Surrogate-model predictions

formula; method; remark; work of separation [J/m²]
F-43m AlP(110) on Fm-3m Mg2Si(110); ML-r2SCAN+rVV10; -; 1.14
TiN (100) [Fm-3m]/Cu2CdGeTe4 (001) [I-42m] stack; ML-r2SCAN+rVV10; this method failed a lab check: work of separation; 1.03
Pa-3 PdSb2(110) on I4/mmm OsAl2(101); ML-r2SCAN+rVV10; this method failed a lab check: work of separation; 2.54
MgAu (110) [Pm-3m]/CoPt (100) [P4/mmm] stack; ML-r2SCAN+rVV10; -; 3.19
AgBr (110) [Fm-3m]/NdSF (001) [P4/nmm] stack; ML-r2SCAN+rVV10; -; 0.69
SiO2 (10-11) [P3221]/IrAs3 (110) [Im-3] stack; ML-r2SCAN+rVV10; -; 1.72
FeSn (20-21) [P6/mmm]/MoO2 (010) [P21/c] stack; ML-r2SCAN+rVV10; -; 1.34
HfGeO4 (112)/Sn (100) interface; ML-r2SCAN+rVV10; this method failed a lab check: a work of adhesion's change between two substrates; 1.09
Im-3m Cr(100) on Im-3m Na(110); ML-r2SCAN+rVV10; -; 1.04
R-3c Ni3C(01-12) on P-3m1 CaI2(0001); ML-r2SCAN+rVV10; this method failed a lab check: work of separation; 0.54
Os(0001) on OsB2(110) (ruthenium diboride structure); ML-r2SCAN+rVV10; this method has passed no lab check, and failed one on pairs that react; 4.63
TiRu (111) [Pm-3m]/NbN (100) [Fm-3m] stack; ML-r2SCAN+rVV10; -; 3.09
P-6m2 NbN(10-11) on I4/mcm CoSn2(100); ML-r2SCAN+rVV10; -; 2.53
Cmce BaB2Se6(001) on Fm-3m Li2Te(110); ML-r2SCAN+rVV10; -; 0.29
NbSb2 (001) [C2/m]/Tb2O2Te (103) [I4/mmm] stack; ML-r2SCAN+rVV10; this method failed a lab check: work of separation; 1.39
RuSe2 (100) [Pa-3]/KSmS2 (10-14) [R-3m] stack; ML-r2SCAN+rVV10; -; 0.73
ZnTiO3 (10−14)/Al (001) interface; ML-r2SCAN+rVV10; this method failed a lab check: a work of adhesion's change between two substrates; 1.42
KI (100) [Fm-3m]/La2Sn2O7 (100) [Fd-3m] stack; ML-r2SCAN+rVV10; -; 0.39
ZrGe (110) [Pnma]/LaCd (110) [Pm-3m] stack; ML-r2SCAN+rVV10; -; 2.19
Co2AlSi2 (0001) [P-3m1]/BeS (111)B [F-43m] stack; ML-r2SCAN+rVV10; this method failed a lab check: work of separation; 1.08
Pmmn CuTe(001) on P6422 TaSi2(10-11); ML-r2SCAN+rVV10; -; 0.95
ZnS (111)A [F-43m]/SrCl2 (111) [Fm-3m] stack; ML-r2SCAN+rVV10; -; 0.23
TeO2 (110) [P41212]/YF3 (101) [Pnma] stack; ML-r2SCAN+rVV10; -; 0.41
TiIr3 (110) [Pm-3m]/BiI3 (01-12) [R-3] stack; ML-r2SCAN+rVV10; this method failed a lab check: work of separation; 2.04